| compound | space group | system | method | site-exchange energy for two neighboring atoms [eV] |
|---|---|---|---|---|
| AlCo$_3$NbSc | P6$_3$mc | Nb and Co on each other's sites, charge: 0 | ML-r2SCAN meta-GGA | 1.14 |
| CrAlGe | I41md | Al and Ge on each other's sites, charge: 0 | ML-r2SCAN meta-GGA | 0.17 |
| Zn$_3$Zr | P6$_3$/mmc | Zn and Zr on each other's sites, charge: 0 | ML-r2SCAN meta-GGA | 1.71 |
| ScVTe2O8 | P21/c | Te and V on each other's sites, charge: 0 | ML-r2SCAN meta-GGA | 2.01 |
| Zn$_4$Mo | Cm | Zn and Mo on each other's sites, charge: 0 | ML-r2SCAN meta-GGA | 1.49 |
| Bi$_{12}$SiSe$_{20}$ | I23 | Bi and Si on each other's sites, charge: 0 | ML-r2SCAN meta-GGA | 1.51 |
| ordered Ga$_{0.75}$Al$_{0.25}$N | Cm | Al and Ga on each other's sites, charge: 0 | ML-r2SCAN meta-GGA | -0.11 |
| Co$_4$Cr$_7$Si$_{21}$Ge | Cmmm | Si and Cr on each other's sites, charge: 0 | ML-r2SCAN meta-GGA | 2.80 |
| ordered Hf$_{0.875}$Zr$_{0.125}$O$_2$ | P1 | Hf and Zr on each other's sites, charge: 0 | ML-r2SCAN meta-GGA | -0.05 |
| InZnGeN$_3$ | P6$_1$ | Ge and Zn on each other's sites, charge: 0 | ML-r2SCAN meta-GGA | 0.97 |
| Au$_2$Ti$_4$O | Fd$\bar{3}$m | Au and Ti on each other's sites, charge: 0 | ML-r2SCAN meta-GGA | 1.77 |
| Gd2MgIn2Sn | P-62m | In and Mg on each other's sites, charge: 0 | ML-r2SCAN meta-GGA | 0.59 |
| GaAu$_6$Cu$_2$ | Fmmm | Ga and Cu on each other's sites, charge: 0 | ML-r2SCAN meta-GGA | 0.06 |
| NbTi5B4 | P4/mmm | Nb and Ti on each other's sites, charge: 0 | ML-r2SCAN meta-GGA | 0.05 |
| TiS$_5$ | Cmcm | S and Ti on each other's sites, charge: 0 | ML-r²SCAN+rVV10 | 3.16 |
| BiAlLa$_2$S$_2$O$_4$ | P$\bar{1}$ | S and La on each other's sites, charge: 0 | ML-r2SCAN meta-GGA | 6.96 |
| CdSr$_2$H$_4$N$_2$Cl$_4$ | Pnma | H and Cd on each other's sites, charge: 0 | ML-r²SCAN+rVV10 | 1.75 |
| Fe$_2$CaC$_2$ | Fddd | Fe and Ca on each other's sites, charge: 0 | ML-r2SCAN meta-GGA | 6.34 |
| Ga$_3$PdCa | Cmcm | Ga and Pd on each other's sites, charge: 0 | ML-r2SCAN meta-GGA | 0.60 |
| WRuSi | Pnma | Ru and W on each other's sites, charge: 0 | ML-r2SCAN meta-GGA | 0.58 |
| Rh$_8$CoY$_3$ | R3m | Co and Y on each other's sites, charge: 0 | ML-r2SCAN meta-GGA | 1.30 |
| ZrV$_5$ | Cmmm | Zr and V on each other's sites, charge: 0 | ML-r2SCAN meta-GGA | 0.24 |
| Ga$_4$MgO$_7$ | C2/c | Mg and Ga on each other's sites, charge: 0 | ML-r2SCAN meta-GGA | 1.03 |
| BaCa3Ta2Fe2O12 | P21/m | Fe and Ta on each other's sites, charge: 0 | ML-r2SCAN meta-GGA | 0.93 |
| W$_2$Zr$_2$C$_3$ | C2/m | W and C on each other's sites, charge: 0 | ML-r2SCAN meta-GGA | 7.19 |
| MgCuP | P4/nmm | Mg and Cu on each other's sites, charge: 0 | ML-r2SCAN meta-GGA | 1.50 |
| TiTaP$_3$O$_{12}$ | R3c | Ti and P on each other's sites, charge: 0 | ML-r2SCAN meta-GGA | 1.85 |
| PdRuCaGe$_2$ | I$\bar{4}$m2 | Pd and Ge on each other's sites, charge: 0 | ML-r2SCAN meta-GGA | 1.90 |
| NiTmB$_2$ | Amm2 | Ni and Tm on each other's sites, charge: 0 | ML-r2SCAN meta-GGA | 5.83 |
| Si$_2$BeO$_5$ | Pnnm | Si and Be on each other's sites, charge: 0 | ML-r2SCAN meta-GGA | 2.26 |
| NbFeSr$_2$O$_6$ | P2$_1$/c | Fe and Nb on each other's sites, charge: 0 | ML-r²SCAN+U | 0.72 |
| NiYSi$_2$ | Cmcm | Ni and Si on each other's sites, charge: 0 | ML-r2SCAN meta-GGA | 0.84 |